crystal; symmetry; case; functional; remark; result
Gd4Ta2O11; P-1; (010) slab, from the bulk band edges; ML-r2SCAN; -; IP 6.40 eV
Gd4N2Te2S; C2/m; -; ML-r2SCAN; -; heat of formation -1.93 eV per atom
a-HfO2/Ru3Mn interface; -; -; ML-r2SCAN; "a learned potential made the glass; this method failed a lab check"; WF_eff 4.29 eV
Zr3Sc2Ti3Ga2O18; I212121; scandium interstitial migration, ion charge: 2, path: the easiest; ML-r2SCAN on a learned potential's paths; -; E_mig 1.33 eV
hexagonal BN(0001) on top of CaGe2O5(10-1); -; -; ML-r2SCAN+rVV10; this method failed a lab check; work of interfacial separation 0.38 J m⁻²
Cd2MnIrO6; R3; -; ML-HSE06; -; estimated energy gap 0.77 eV
BaSrMg2Br8; I-4; -; ML-r2SCAN; -; electronic contribution to the dielectric constant 3.11
LiAlSi(110)/CuGaTe2(110) heterointerface; -; -; ML-r2SCAN+rVV10 with HSE06 band edges; -; band offset VBM(film) − VBM(substrate) 0.48 eV
a-As–Sb–S (47 at.% As, 8 at.% Sb and 45 at.% S); -; -; an ML model of a learned potential; -; mass density 3.54 g/cm³
P; Fm-3m; P migration by the vacancy mechanism, path: the easiest; ML-r2SCAN on a learned potential's paths; -; E_mig 0.78 eV
amorphous Te65Zn16B12C7 oxide; -; -; ML-r2SCAN+rVV10; a learned potential made the glass; energy of formation from the elements -1.36 eV per atom
CaSr4Sc10Zr10Sb10S5; I4/m; -; ML-r2SCAN; -; heat of formation -1.17 eV per atom
Mg4B6O13; I-43m; Mg on B's site; ML-r2SCAN with HSE06 band edges; further charges may be stable; (-/0) acceptor level above the valence band 1.82 eV
Nb12Bi3Sb; Pmmm; (010) slab; ML-r2SCAN; -; surface energy per unit area 1.85 J m⁻²
amorphous gallium oxynitride (GaO1.11N0.26); -; -; ML-r2SCAN; a learned potential made the glass; low-frequency dielectric constant 11.8
Mg4AlNiMo5; P-3m1; (20-21) slab; ML-r2SCAN+rVV10; -; work function Φ 3.87 eV
TiNbN2; R-3m; (10-14) slab; ML-BEEF-vdW, on RPBE's structures; -; adsorption energy ΔE_ads of OH calculated with the BEEF-vdW functional -1.20 eV
a-YPOx (Y:P = 81:19); -; -; ML-r2SCAN; a learned potential made the glass; low-frequency dielectric constant 15.4
Ba4Sn3O10; Cmce; -; ML-r2SCAN; -; electronic contribution to the dielectric constant 3.85
Sc12Mn3CoP2N6; Pm; (101) slab; ML-rev-vdW-DF2; -; work function Φ 3.28 eV
Li3NbO4 (lithium orthoniobate); I-42m; absolute temperature 300 K; ML-r2SCAN+U; -; κL (isotopically pure) 10.9 W m-1 K-1
Sr3InTe10C4Se; R3; -; ML-r2SCAN+rVV10; -; heat of formation -0.45 eV per atom
TaMoBe4; P-3m1; -; ML-r2SCAN; -; plasma frequency 3.68 eV
Sr2MnSi2O7; P-421m; at 300 K; ML-r2SCAN+U; -; κL (isotopically pure) 1.64 W m-1 K-1
HfMnIr2; Fm-3m; neutral vacant manganese site, Mn-rich conditions; ML-r2SCAN; -; defect formation enthalpy ΔHf 1.85 eV
InPS4; I-4; (211) surface; ML-r2SCAN+rVV10; -; surface energy per unit area 0.47 J m⁻²
a-Ge–Si–As–Te (12 at.% Ge, 5 at.% Si, 13 at.% As and 70 at.% Te); -; -; ML-HSE06; a learned potential made the glass; estimated electronic band gap ignoring tail states 1.34 eV
AuGa2 on Cd2SeTe(001); -; -; ML-r2SCAN; -; specific interface energy γi 0.49 J m⁻²
CaLa3Al8; P3m1; -; ML-r2SCAN; -; estimated energy gap 0.00 eV
PtVSnO6; P42nm; absolute temperature 300 K; ML-r2SCAN+U; -; κL (isotopically pure) 22.3 W m-1 K-1
Cs6Li5AlAs2Te2S2; Pma2; -; ML-r2SCAN+rVV10; -; modulus of elasticity in shear 12.2 GPa
CaTi2O4; I41/a; -; ML-r2SCAN+U; -; orientation-averaged linear expansion coefficient α(300 K) 6.4 ppm/°C